Estimates, from a fitted model

For each compound: ML-estimated lattice component of the thermal conductivity [W/m·K]; ML-estimated bulk modulus B [GPa]; ML-estimated rigidity modulus [GPa]; ML-estimated Young's modulus [GPa]
AuBi3 (space group Im-3) | 0.99 57 14 42
Mn1.012Al0.14As1.86 | 2.89 74 42 100
P7Rb3Sn | 1.00 19.2 12 29
Ag0.93InZn0.07O2 | 5.4 133 35 90
FeTiGe6 | 3.54 114 69 170
Ta0.25Mn0.75FeSn | 3.50 107 57 150
AlAs11Ga7Li9 | 3.83 50.0 30 75
ZrSbCo0.95Ir0.05 | 11.8 138 80 200
EuFe2Si2 | 7.9 87 67 160
SrIn2Si2 | 5.1 55 33 79
AlHfRh | 5.4 156 43 120
GaGeSe3 | 2.61 40.4 19 48
CoSnV | 10.5 136 69 180
Ba3GaSb3 (space group P2_1/c, no. 14) | 0.79 30.7 18 45
Ag2CdGeTe4 | 0.66 42.2 14 39
Sc2Ge2Te5 (space group P-3m1) | 1.37 37.4 22 55
InAs0.42P0.58 (space group F-43m, no. 216) | 29.4 64 32 80
Na(CoRh3)4 | 9.2 220 110 280
InBi0.03P0.97 | 28.2 68 33 80
CuIn0.74Al0.26S2 | 4.69 75 28 74
La0.8811Dy0.0089Fe4Sb12.02 (space group Im-3, no. 204) | 1.48 91 59 140
GeSb2Zn | 7.3 57 29 72
CoSiW | 10.3 266 140 350
BiCeCo | 2.89 67 34 90
AlCr2Zr | 13.7 125 66 170
Bi4Ca2In2Se11 | 0.66 40.1 19 48
Cs3Ho5Rb2S10 | 2.50 46.6 28 70
Cu0.29Ag0.71InTe2 | 1.46 37.1 16 42
Cs9BiP4O16 | 0.500 27.5 13 34
Ca5Ga2Sb6 | 1.20 43.9 25 62
Eu2Pd7S10 | 4.07 106 33 90